Estimates from a network trained on simulations:

We ran ML-r²SCAN on TiV5CuMoS8 in C2/m and found that its longitudinal acoustic velocity is 5.97 km s⁻¹. When B₂Te₂O₉ in C2, monoclinic is calculated with ML-r2SCAN+rVV10, the longitudinal acoustic velocity is 5.28 km s⁻¹.